compound, space group, method, result
Nb2Te3(12-1) surface, No. 11, ML-r²SCAN+rVV10, vacuum work function 4.72 eV
ULi2Rb3Br9, No. 164, ML-r²SCAN+U, conduction-band effective mass 11.8 mₑ